Rough figures, taken from calculations and perturbed at random.

Checked the approximate HSE06 trap level E_t − E_v (0/+1) for the C–H complex (C_{Si}–H_{i}) in zinc blende Si0.5Ge0.5 (F-43m, No. 216, ordered alloy) (remark: C_Si–H_i(+1) can rearrange into a lower defect; C_Si–H_i can rearrange into a lower defect) and got 0.1 eV.
For the trap level E_t − E_v (+1/+2) of the C–Na complex (C_{O}–Na_{i}) in alpha-quartz silicon(IV) oxide (remark: C_O–Na_i(+2) may not be converged; C_O–Na_i(+1) is lower with its parts further apart), approximate r²SCAN yields 0.62 eV.
Question: For Ti on Si's site next to interstitial N in 4H-SiC (P63mc) (remark: Ti_Si–N_i can rearrange into a lower defect), what is the trap level E_t − E_v (+1/+2) in approximate r²SCAN? Answer: -0.21 eV.
In approximate HSE06, the trap level E_t − E_v (0/+1) associated with Cd on Ga's site next to In on Ga's site in wurtzite GaN (P63mc) is 0.0 eV.
As for Hf on Si's site next to P on Si's site in beta-Si3N4 (P63/m), the trap level E_t − E_v (−1/+1) with approximate HSE06 comes out at about 3.81 eV.
Q: What is the approximate PBE0 trap level E_t − E_v (−1/0) for the Si–Ti complex (Si_{Hf}–Ti_{Hf}) in hafnium(IV) oxide (Pca21, No. 29)? A: about 4.11 eV.
Here the trap level E_t − E_v (+1/+2) for Ti on Zr's site next to a vacancy of O in monoclinic ZrO2 (P21/c) is given by approximate HSE06 as about 2.89 eV.
System: N on O's site next to N on O's site in InGaZnO4 (P2/m, an ordered alloy); functional: approximate PBE0; trap level E_t − E_v (−2/−1): about 3.09 eV.
We report the approximate PBE0 trap level E_t − E_v (0/+2) for the Ti–H complex (Ti_{Al}–H_{i}) in wurtzite aluminium nitride (P63mc, No. 186) as about 2.37 eV.
Approximate HSE06 trap level E_t − E_v (−2/−1) for the B–Ga complex (B_{Ga}–Ga_{As}) in zinc blende gallium monoarsenide (F-43m, No. 216) (remark: B_Ga–Ga_As(-2) can rearrange into a lower defect; B_Ga–Ga_As can rearrange into a lower defect): about 1.4 eV.
